Surrogate-model predictions

* monoclinic HfO2, Ba_Hf-Si_O pair: ML-estimated HSE06 (remark: shallow levels aren't counted) transition level for +4/+2 relative to the VBM 2.39 eV